junction between KNbO$_3$ and K$_{0.5}$Na$_{0.5}$Ta$_{0.75}$Nb$_{0.25}$O$_3$ (substrate: La$_{0.5}$Bi$_{0.5}$InO$_3$(001)) by an ML model of a dielectric-dependent hybrid + spin-orbit coupling (remark: this method failed a lab check) -> valence band offset ΔE$_v$ (positive if lower in K$_{0.5}$Na$_{0.5}$Ta$_{0.75}$Nb$_{0.25}$O$_3$) 0.17 eV
β-Ga2O3/β-AlB0.5Y0.5O3 on β-AlGaO3(−201) by an ML model of a dielectric-dependent hybrid + spin-orbit coupling (remark: this method failed a lab check) -> valence band offset ΔE$_v$ (positive if lower in β-AlB$_{0.5}$Y$_{0.5}$O$_3$) 0.18 eV
junction between β-(Al$_{0.625}$Ga$_{0.375}$)$_2$O$_3$ and β-Al$_{0.25}$In$_{0.25}$Ga$_{1.5}$O$_3$ (substrate: β-Al$_{0.5}$Ga$_{1.5}$O$_3$(001)) by an ML model of a dielectric-dependent hybrid + spin-orbit coupling (remark: this method failed a lab check) -> valence band offset ΔE$_v$ (positive if lower in β-Al$_{0.25}$In$_{0.25}$Ga$_{1.5}$O$_3$) -0.24 eV
junction between Na$_{0.5}$Ag$_{0.5}$Ta$_{0.5}$Nb$_{0.5}$O$_3$ and NaSbO$_3$ (substrate: La$_{0.5}$Bi$_{0.5}$AlO$_3$(001)) by an ML model of a dielectric-dependent hybrid + spin-orbit coupling (remark: this method failed a lab check) -> valence band offset ΔE$_v$ (positive if lower in NaSbO$_3$) 1.77 eV